compound & space group & case & functional & remark & result \\
\hline
MnGeO$_{2}$ & P2$_{1}$, #4 & - & ML-DFT (r2SCAN) & - & shear modulus 24.4 GPa \\
(010)-oriented arsenic telluride surface & Cmc2$_{1}$, #36 & from the bulk band edges & ML-DFT (r2SCAN) & - & ionization potential 4.83 eV \\
Pm$\bar{3}$m iron rhodium (111)/P6$_{3}$mc beryllium oxide (10$\bar{1}$0) stack & - & - & ML-r2SCAN+rVV10 & this method failed a lab check & work of separation 1.31 J/m² \\
Ca3Mn3Ga3Si3P2 & P1 & - & ML-DFT (r2SCAN) & - & plasma frequency 1.77 eV \\
KNa2CuAg2As2 & C2/m & Pd on Ag's site, in the growth that favours it most & ML-r2SCAN with HSE06 band edges & further charges may be stable & formation energy with Fermi level in mid gap 0.96 eV \\
MoTi$_{3}$N$_{6}$ & Cmc2$_{1}$, #36 & - & ML-DFT (r2SCAN) & - & bulk modulus 204 GPa \\
ML platinum diselenide/tin(101) interface & - & - & ML-r2SCAN+rVV10 with HSE06 band edges & this method failed a lab check & electron barrier 0.73 eV \\
Sc$_{3}$SiSnPd$_{2}$Pt$_{2}$ & P4mm, #99 & - & ML-DFT (r2SCAN) & - & formation energy -1.06 eV/atom \\